compound  symmetry  functional  imaginary part of the interband dielectric function at 1.25 eV
orthorhombic PtZnSb  Pnma  ML-DFT (r2SCAN)  25.7
monoclinic Ca2PdPt4Sn3  P21/m  ML-DFT (r2SCAN)  27.2
tetragonal RhPt2Al3  P4/mmm  ML-DFT (r2SCAN)  14.2
Th3Fe3Sn4  I-43d  ML-DFT (r2SCAN)  23.0
Ni2RhN2  I4/mmm  ML-DFT (r2SCAN)  29.2
monoclinic Li2Hf3Ni5Sn5As5  P21/m  ML-DFT (r2SCAN)  25.0
monoclinic Mg2Sn3Se6  C2/m  ML-DFT (r2SCAN)  1.75
tetragonal TiRhRu2  P4/mmm  ML-DFT (r2SCAN)  42.9
HfMgV  Cmmm  ML-DFT (r2SCAN)  35.1
monoclinic La9In4SiAs3Rh4  Pm  ML-DFT (r2SCAN)  19.5
tetragonal ScIr2Al2  P4/mbm  ML-DFT (r2SCAN)  23.4
tetragonal NaMgAl3  I-4m2  ML-DFT (r2SCAN)  25.3
tetragonal PtRuPdAl  P4mm  ML-DFT (r2SCAN)  41.3
Sc6IrTe3Se2  C2/m  ML-DFT (r2SCAN)  9.8
tetragonal Zn4Ni5Cu  P4/mmm  ML-DFT (r2SCAN)  26.4
hexagonal Sr3CuV3Ge2  P-62m  ML-DFT (r2SCAN)  19.5
tetragonal Ba10Ta3In2Ni4Pd12  P4/nmm  ML-DFT (r2SCAN)  21.1
tetragonal Y5TeS4  I4/mmm  ML-r2SCAN+rVV10  7.0
tetragonal Cu2MnGaTe4  I-42m  ML-r2SCAN+rVV10  2.37
tetragonal PbPtCu  I4mm  ML-DFT (r2SCAN)  30.9
ScSiAg  R3  ML-DFT (r2SCAN)  26.7
Be2Sb  I4/mmm  ML-r2SCAN+rVV10  7.1
tetragonal Zn2Rh3BeSi4  P-4m2  ML-DFT (r2SCAN)  24.8
Sc4Rh2Zn3  P4mm  ML-DFT (r2SCAN)  23.6
BaCu4Al  Cmmm  ML-DFT (r2SCAN)  23.5
hexagonal LaScPd4Ge2  P-6m2  ML-DFT (r2SCAN)  13.0
Zr6GaFe6Ge  Pnma  ML-DFT (r2SCAN)  35.7
Pd7AlP2  Cmcm  ML-DFT (r2SCAN)  31.0
trigonal SrTbBe13AlNi2  P3m1  ML-DFT (r2SCAN)  28.0
trigonal Ba7Cr8Ge7B8  P3m1  ML-DFT (r2SCAN)  16.1
Zn4Cu3Hg2F24  P-1  ML-DFT (r2SCAN)  1.53
tetragonal VAu3  P4/mmm  ML-DFT (r2SCAN)  35.0